Note: every value here is a machine-learned estimate of the named method's result; none was calculated or measured. Some random noise has been added.

The table lists the ML-estimated r2SCAN segregation energy per atom (most stable interface position minus a position inside the semiconductor) for the Ni_i defect at the interface that Ge(001) forms with amorphous Lu2O3 (remark: an idealized interface; a learned potential made the glass) as about -0.13 eV.
The ML-estimated r2SCAN number for the interface segregation energy of the Pt2Si/Si(111) interface with Cr at an interstitial site (remark: an idealized interface) is -2.2 eV.
For the Au3Cu/Si(001) interface with the Cu_i defect (remark: an idealized interface), the segregation energy (negative when the best interface site is more stable than a site inside the semiconductor) expected from ML-estimated r2SCAN is -0.9 eV.
The ML-estimated r2SCAN minimum segregation energy (interface minus semiconductor interior, at the most favourable site) for the Ru_i defect at the boundary between Si(111) and a film of LaH2 (relaxed from COD 1538926) (remark: an idealized interface) is about -1.3 eV.
The ML-estimated r2SCAN functional places the dopant segregation energy for an interface between Cr (bcc) and Ge(001) containing the W interstitial (remark: an idealized interface) at -4.0 eV.
Q: What is the ML-estimated r2SCAN minimum segregation energy (interface minus semiconductor interior, at the most favourable site) for interstitial Zr at the interface between Gd3Si5 and Ge(111) (remark: an idealized interface)? A: -2.6 eV.
When S occupying one Si site in the interfacial region of PdGe (MnP type)/Si(111) (remark: an idealized interface) is treated with ML-estimated r2SCAN, the segregation energy (final minus initial energy as the dopant leaves the semiconductor interior for the best interface site) is -1.6 eV.
Note on the SrSi/SiGe(110) interface with substitutional P on the Si site (remark: an idealized interface): segregation energy with ML-estimated r2SCAN is -1.27 eV.
[ML-estimated r2SCAN] The segregation energy (minimum dopant energy over interface sites minus its energy within the semiconductor) for the O interstitial where Ni2In (relaxed from COD 7063465) meets Ge(110) (remark: an idealized interface) is about -2.0 eV.
Within the ML-estimated r2SCAN approximation, the energy of segregation (dopant at the optimal interface site minus dopant in the semiconductor) for one Zn atom in an interstitial position at the Ge(110) face beneath a layer of Yb (fcc) (remark: an idealized interface) takes the value about -2.70 eV.
The ML-estimated r2SCAN interface segregation energy for ZrPt3 on Ge(110) with the Ga_Ge substitutional defect at the interface (remark: an idealized interface) is -0.6 eV.
Note on an interstitial C atom at the interface of Si(001) with an overlayer of CuS2 (relaxed from COD 9000742) (remark: an idealized interface): interfacial segregation energy (energy at the preferred interface site, taking the semiconductor interior as zero) with ML-estimated r2SCAN is about -1.3 eV.
For the segregation energy per atom (most stable interface position minus a position inside the semiconductor) of Sb substituting for Ge at the interface between VSi2 and Ge(001) (remark: an idealized interface), ML-estimated r2SCAN yields about -1.1 eV.
Evaluating the segregation energy (energy change on moving the dopant from inside the semiconductor to its most stable interface site) for interstitial Al at the junction of amorphous Al2Hf2O7 and Si(001) (remark: an idealized interface; a learned potential made the glass) with ML-estimated r2SCAN gives about -3.1 eV.
ML-estimated r2SCAN | the N interstitial at the interface of Si(001) with an overlayer of Cr (remark: an idealized interface) | best-site segregation energy (interface minus semiconductor interior) | about -1.6 eV
With the ML-estimated r2SCAN functional, the segregation energy for the Lu/Si(111) heterointerface hosting an interstitial Zr atom (remark: an idealized interface) works out to -3.07 eV.
Our ML-estimated r2SCAN estimate of the segregation energy (minimum dopant energy over interface sites minus its energy within the semiconductor) for an interstitial Cu atom placed at the LaOs2-on-Si(111) interface (remark: an idealized interface) is -1.6 eV.
